README: all listed values are machine-learned estimates of what the stated method would give and should not be cited as calculations or measurements. Some random noise has been added.

Surrogate r2SCAN | Au(111) in contact with B-type pentoxide-type Nb₂O₅(111) across an interface containing 11.9 atoms of sulfur per square nanometre (remark: not checked against measurements) | work of separation after relaxation | 0.0 J/m2
The table lists the surrogate r2SCAN relaxed work of separation (impurity left on the energetically preferred surface) for the In(101)/tungsten carbide-type MoC(101̄1) interface with 7.3e14 atoms/cm² of nitrogen (remark: not checked against measurements) as 1.01 J/m2.
Going by surrogate r²SCAN+rVV10, the work of separation (relaxed, with the impurity staying on whichever surface gives the lower energy) for an interface holding sulfur at 1.25 monolayer coverage between In(101) and cubic perovskite-type SrMoO₃(110) (remark: this method has passed no lab check, and failed one on pairs that react) should be 1.4 J/m2.
In surrogate r2SCAN, the work of separation associated with Mo-ended A15-type Mo₃Si(110) coated with Hf(0001), with hydrogen at a coverage of 0.45 ML at the boundary (remark: not checked against measurements) is 3.71 J/m2.
With the surrogate r2SCAN functional, the work of separation for the Ta(110)/rhombohedral oxyfluoride-type YOF(0001) interface after the addition of titanium at an areal density of 8.1 nm^-2 (remark: not checked against measurements) works out to 1.3 J/m2.
Using surrogate r2SCAN, we find that the work of adhesion (energy per area to part the interface into relaxed surfaces, leaving the impurity where the energy is lower) for the TiAl(101)/anti-CdI2-type Ta₂C(011̄2) interface after the addition of boron at a dose of 3.5e14 cm^-2 (remark: not checked against measurements) is 3.65 J/m2.
Here the work of separation after relaxation for a layer of Al₃Sc(111) on a substrate of TiSi₂(111) (C54 type) with 11.9 sulfur atoms per square nanometre sandwiched between them (remark: not checked against measurements) is given by surrogate r2SCAN as 1.3 J/m2.
The surrogate r2SCAN relaxed work of separation (impurity left on the energetically preferred surface) for Al(111)/Zr-ended aluminium diboride-type ZrB₂(0001) with 13.2 atoms of nitrogen per square nanometre between film and substrate (remark: not checked against measurements) is 2.9 J/m2.
For the interface between TiN(001) and TiSi₂(001) (C49 type) containing hydrogen at 0.25 monolayer coverage (remark: this method has passed no lab check, and failed one on pairs that react), the work of separation after relaxation at the surrogate r²SCAN+rVV10 level of theory is 1.1 J/m2.
Turning to La(111) deposited over 2.6 atoms/nm² of fluorine on anti-rutile-type Ti₂N(101) (remark: not checked against measurements), the surrogate r2SCAN film-substrate work of separation (including relaxation, with the impurity remaining on the surface where it is more stable) amounts to about 1.66 J/m2.
This section concerns B-ended aluminium diboride-type ScB₂(112̄1) coated with Mg(0001), with chromium at 0.57 monolayer coverage at the boundary (remark: not checked against measurements), whose relaxed work of separation (impurity left on the energetically preferred surface) in surrogate r2SCAN is about 2.1 J/m2.
Evaluating the relaxed work of adhesion for Ag(111) in contact with C-ended tungsten carbide-type WC(0001) across an interface containing 1.2e15 chlorine atoms per square centimetre (remark: this method has passed no lab check, and failed one on pairs that react) with surrogate r²SCAN+rVV10 gives 0.5 J/m2.
Q: What is the surrogate r2SCAN interfacial work of separation for Pb(111) on Nb-ended aluminium diboride-type NbB₂(0001) with boron at an areal density of 8.0 nm^-2 where the two meet (remark: not checked against measurements)? A: about 1.4 J/m2.
Within the surrogate r2SCAN approximation, the relaxed work of separation (cost per unit area of detaching the film, with the impurity on the more favourable face) for a film of Pd(001) on C-ended tungsten carbide-type WC(0001) with chlorine impurities at 4.6e14 cm⁻² at the interface (remark: not checked against measurements) takes the value about 2.0 J/m2.
Surrogate r2SCAN | Ti(0001) on BaO-ended cubic perovskite-type BaZrO₃(001) with aluminum at an areal density of 10.8 nm^-2 between them (remark: not checked against measurements) | impurity-modified work of separation | 0.99 J/m2
